Properties predicted by machine learning for materials that may not exist

According to ML-DFT (r2SCAN), LaYAl11Ag6S2 (P4/mmm, no. 123) has a daylight through a 10 nm film of 25 %.
According to ML-DFT (r2SCAN), Ni3BeCo2 (P4/mmm, no. 123) has a cohesive energy of 4.7 eV/atom.
At the ML-DFT (r2SCAN) level, Nb6Mn5Sc (Immm, no. 71) shows a hydrostatic bulk modulus of 162 GPa.
At the ML-r2SCAN+SOC level, Th(PO4)Cl (C2/m, no. 12) shows a conduction spin splitting coefficient α of 0.000 eV Å.